Estimates, from a fitted model

For each compound: ML-estimated formation enthalpy [eV atom⁻¹]; ML-estimated tensile modulus [GPa]; ML-estimated thermal conductivity [W/(m K)]
Ba₁₂Sr₃SmCrO₁₈: -2.92 95 1.0
TlCu (space group #221): 0.10 39.3 40
Zn₀.₉₃Ca₀.₀₇O: -1.88 105 10
Na₂Se₃Si: -1.03 25.9 0.9
MgMn₃: -0.03 134 10
EuTaSe4: -1.28 50.0 1.2
Al₃Hg₂: -0.03 65 38
Mn6C1.08N4.32 (space group I4/mmm): -0.38 226 14
ZnP₃: -0.26 110 5.0
NdO₆: -1.18 41.3 1.4
Eu₂Ni₇: -0.22 132 17
Ba2SeO5 (space group C2/m): -2.30 72 1.6
Hg₂C₆: 0.50 64 27
BaNiBr₄: -1.57 26.4 0.76
Si₁₂Br₁₀O: -0.61 23.1 1.7
SmCoO₀.₇₄₅₅Se₂.₂₃₆₅: -1.56 83 1.3